In place of calculations or measurements, all entries below give a machine-learned model's estimate of what the named method would yield. Some random noise has been added.

With exchange and correlation described by ML-r2SCAN meta-GGA, the interface segregation energy for the Zn interstitial at an interface site in the CoAl/Si(100) stack (remark: an idealized interface) is -2.01 eV.
Within ML-r2SCAN meta-GGA, the bulk-to-interface segregation energy for an extra Mn atom between lattice sites located at the Si(110)/HfRu boundary (remark: an idealized interface) comes to -2.61 eV.
As for Se at a site normally held by Si at the Si(111) face beneath a layer of Fe3Si (remark: an idealized interface), the best-site segregation energy (interface minus semiconductor interior) with ML-r2SCAN meta-GGA comes out at -1.5 eV.
The ML-r2SCAN meta-GGA number for the segregation energy (negative when the best interface site is more stable than a site inside the semiconductor) of an interface between a-Ta0.7La0.3O2.2 and Si(100) containing an extra Fe atom between lattice sites (remark: an idealized interface; a learned potential made the glass) is about 0.2 eV.
The ML-r2SCAN meta-GGA solute segregation energy (energy with the dopant at its preferred interface site less that with it in the semiconductor) for Ta on Si(110) with In on a host lattice site at the interface (remark: an idealized interface) is -1.5 eV.
The ML-r2SCAN meta-GGA functional places the segregation energy per atom (most stable interface position minus a position inside the semiconductor) for the Cu_i defect at the interface of Rh2Si on Si(110) (remark: an idealized interface) at about -1.1 eV.
In the ML-r2SCAN meta-GGA description of a substitutional N atom at the interface of Si(111) with an overlayer of Pt2Ge (Fe2P type) (remark: an idealized interface), the interfacial segregation energy (energy at the preferred interface site, taking the semiconductor interior as zero) is -0.83 eV.
Modelling the Er/Si(100) interface with Be on the Si sublattice (remark: an idealized interface) with ML-r2SCAN meta-GGA, one finds that the dopant segregation energy (positive if the dopant prefers the semiconductor interior to every interface site) is -1.6 eV.
If ML-r2SCAN meta-GGA is used for Si on a host lattice site at the boundary between Ge(100) and a film of FeGe (remark: an idealized interface), the resulting interface segregation energy is about -0.4 eV.
Within ML-r2SCAN meta-GGA, the best-site segregation energy (interface minus semiconductor interior) for the Al_Si substitutional defect where WB meets Si(100) (remark: an idealized interface) comes to -1.5 eV.
The ML-r2SCAN meta-GGA result for the dopant segregation energy of Mo on Si(100) with the Pt_i defect at the interface (remark: an idealized interface) is about -2.0 eV.
The segregation energy (dopant energy at the best interface site minus that inside the semiconductor) that ML-r2SCAN meta-GGA assigns to the W_i defect at the interface between Ga (α-gallium) and Si(110) (remark: an idealized interface) is -2.67 eV.
